Surrogate-model predictions

compound, theory, remark, result
Ca(111) on TaN-ended TaN(0001) (ε-TaN structure), ML-predicted r2SCAN+rVV10, "this method has passed no lab check, and failed one on pairs that react", interfacial cleavage energy 3.31 J/m^2
trigonal IrGe4(0001)/hexagonal Tm(0001) stack, ML-predicted r2SCAN+rVV10, -, work of separation (WoS) 3.73 J/m^2
cubic NbRh3(110)/cubic Pd(111) stack, ML-predicted r2SCAN+rVV10, -, work of separation (WoS) 4.36 J/m^2
paratellurite-structured TeO2(101) with a Pt3Sn(111) overlayer, ML-predicted r2SCAN+rVV10, this method failed a lab check: a work of adhesion's change between two substrates, interfacial cleavage energy 0.83 J/m^2
tetragonal MnIr(101)/cubic K2Se(110) stack, ML-predicted r2SCAN+rVV10, this method failed a lab check: work of separation, work of separation (WoS) 1.02 J/m^2
Fm-3m Al(100) on I41/amd TiO2(112), ML-predicted r2SCAN+rVV10, this method failed a lab check: work of separation, work of separation (WoS) 1.13 J/m^2
Ta-terminated TaN(10−12) (tungsten carbide type) with an AgMg(110) overlayer, ML-predicted r2SCAN+rVV10, "this method has passed no lab check, and failed one on pairs that react", interfacial cleavage energy 2.61 J/m^2
cubic Ta(100)/cubic SrS(100) stack, ML-predicted r2SCAN+rVV10, this method failed a lab check: work of separation, work of separation (WoS) 1.11 J/m^2
cubic ScN(100)/cubic CoO(100) stack, ML-predicted r2SCAN+rVV10, -, work of separation (WoS) 1.27 J/m^2
P21/m HfS3(001) on R-3m LaSb5O12(10-14), ML-predicted r2SCAN+rVV10, -, work of separation (WoS) 0.2 J/m^2
cubic RbI(100)/monoclinic Y2Si2O7(110) stack, ML-predicted r2SCAN+rVV10, -, work of separation (WoS) 0.38 J/m^2
cubic BN(110)/orthorhombic ZnSiN2(010) stack, ML-predicted r2SCAN+rVV10, -, work of separation (WoS) 1.13 J/m^2